Estimated by a model fitted to DFT

ML-predicted HSE06 gives interstitial Li with one Sn atom in place of a host Ga atom as its nearest neighbour in wurtzite GaN a fixed-charge binding energy for Sn_Ga(+1) + Li_i(+1) + 2 e⁻ → Sn_Ga–Li_i(0) of -0.13 eV.